Estimated by a model fitted to DFT

Q: What does estimated HSE06 give for one Nb atom in place of a host Hf atom with the O_Hf substitutional defect as its nearest neighbour in monoclinic HfO2?
A: The fixed-charge binding energy (q = 0) is 0.63 eV.

Task: estimate the estimated HSE06 result for the 1NN complex of As occupying one Sb site with the Ga_Sb substitutional defect in zinc-blende GaSb (F-43m).
Answer: pair binding energy at total charge -2 0.07 eV